Estimates for ideal, clean interfaces

crystal & functional & remark & result \\
\hline
Ru(0001)/CaTi2O4(001) interface & ML-r²SCAN+rVV10 & - & work per unit area to separate the interface into two free surfaces 2.74 J/m2 \\
Ru7B3(10-10)/ZrGe(001) interface & ML-r²SCAN+rVV10 & - & work per unit area to separate the interface into two free surfaces 3.6 J/m2 \\
P6/mmm YSi2(10-10) on Pm-3m HoRh(111) & ML-r²SCAN+rVV10 & - & work per unit area to separate the interface into two free surfaces 3.51 J/m2 \\
SiO2(101) [I-42d]/B(10-11) interface & ML-r²SCAN+rVV10 & - & work per unit area to separate the interface into two free surfaces 3.25 J/m2 \\
P63mc GaN(0001)A on Fm-3m ZrO2(111) & ML-r²SCAN+rVV10 & - & work per unit area to separate the interface into two free surfaces 2.51 J/m2 \\
P-3m1 Ta2C(10-10) on R-3m RbHoS2(0001) & ML-r²SCAN+rVV10 & this method failed a lab check: work of separation & work per unit area to separate the interface into two free surfaces 0.4 J/m2 \\
SrPd2(111)/BaNbO3(100) interface & ML-r²SCAN+rVV10 & - & work per unit area to separate the interface into two free surfaces 1.42 J/m2 \\
PtCoO2(11-20)/LaSn3(111) interface & ML-r²SCAN+rVV10 & - & work per unit area to separate the interface into two free surfaces 2.41 J/m2 \\
Pt(100)/Cs2Se3(110) interface & ML-r²SCAN+rVV10 & this method failed a lab check: work of separation & work per unit area to separate the interface into two free surfaces 1.39 J/m2 \\
Ce(001)/TaN(001) (rock salt structure) stack & ML-r²SCAN+rVV10 & this method has passed no lab check, and failed one on pairs that react & reversible work per unit area to separate the interface into two free surfaces 2.19 J/m2 \\
hexagonal Co(0001)/Sc2S3(001) interface & ML-r²SCAN+rVV10 & this method failed a lab check: work of separation & work per unit area to separate the interface into two free surfaces 1.47 J/m2 \\
Pm-3n Nb3Sn(111) on Fddd TiGe2(010) & ML-r²SCAN+rVV10 & - & work per unit area to separate the interface into two free surfaces 3.25 J/m2 \\
Os(10-11)/hexagonal Co(0001) interface & ML-r²SCAN+rVV10 & - & work per unit area to separate the interface into two free surfaces 5.45 J/m2 \\
ZrSi2(001)/SrO(100) interface & ML-r²SCAN+rVV10 & this method failed a lab check: work of separation & work per unit area to separate the interface into two free surfaces 1.23 J/m2 \\
Ca(111)/TaSi2(10−11) (C40 structure) stack & ML-r²SCAN+rVV10 & this method has passed no lab check, and failed one on pairs that react & reversible work per unit area to separate the interface into two free surfaces 2.12 J/m2 \\
TiN(001)/OsO2(101) (rutile structure) stack & ML-r²SCAN+rVV10 & this method has passed no lab check, and failed one on pairs that react & reversible work per unit area to separate the interface into two free surfaces 2.57 J/m2 \\
Fm-3m Li2S(110) on R-3 CaSnO3(10-14) & ML-r²SCAN+rVV10 & - & work per unit area to separate the interface into two free surfaces 1.37 J/m2 \\
Pm-3m LaPb3(110) on Pm-3m NiAl(111) & ML-r²SCAN+rVV10 & - & work per unit area to separate the interface into two free surfaces 2.22 J/m2 \\
YZn(111)/NiTe2(0001) interface & ML-r²SCAN+rVV10 & - & work per unit area to separate the interface into two free surfaces 2.3 J/m2 \\
Bi(0001)/Sr-terminated SrMoO3(001) (cubic perovskite structure) stack & ML-r²SCAN+rVV10 & this method has passed no lab check, and failed one on pairs that react & reversible work per unit area to separate the interface into two free surfaces 0.71 J/m2 \\
Al(111)/CaO2H2(0001) interface & ML-r²SCAN+rVV10 & this method failed a lab check: work of separation & work per unit area to separate the interface into two free surfaces 0.28 J/m2 \\
Nb(110)/FeNi(001) interface & ML-r²SCAN+rVV10 & - & work per unit area to separate the interface into two free surfaces 4.3 J/m2 \\
Im-3m W(111) on Im-3m Nb(100) & ML-r²SCAN+rVV10 & - & work per unit area to separate the interface into two free surfaces 5.25 J/m2 \\
TbTe(100)/MgF2(100) interface & ML-r²SCAN+rVV10 & this method failed a lab check: work of separation & work per unit area to separate the interface into two free surfaces 0.51 J/m2 \\